{"formula": "Ca₄Te₃Se", "sg": "Cmmm", "case": "absolute temperature 300 K", "xc": "ML-r2SCAN+rVV10", "percent 4-phonon contribution to τ⁻¹ of heat-carrying phonons": 9.0}
{"formula": "V₃LaSi₄", "sg": "Pmm2", "xc": "ML-DFT-r2SCAN", "B [GPa]": 118}